Neural-network predictions for known or invented materials:

Within ML-r2SCAN+rVV10, In and Mn on each other's sites in AgMn2InS4 (I-42m) (charge: 0) is found to have an energy to exchange two nearby atoms of 0.33 eV.
Within ML-r²SCAN, paired Ti-on-Ca and Ca-on-Ti antisites in calcium titanium nitride CaTi$_2$N (Cmmm) (charge: 0) is found to have an energy to exchange two nearby atoms of 2.66 eV.